ML estimates for known or invented materials (not first-principles results).

Sr9Nb4Sb8C3O45 [P-1]; ML-r2SCAN meta-GGA; predicted hydrostatic deformation potential of the lowest direct gap (dE/d ln V) -4.02 eV